Machine-learning estimates, not calculations

theta-Al₂O₃ in C2/m, #12, phosphorus–vacancy defect pair (PAl–VO)
functional: ML-HSE
binding energy (positive if they attract) (Fermi level at mid-gap): 0.89 eV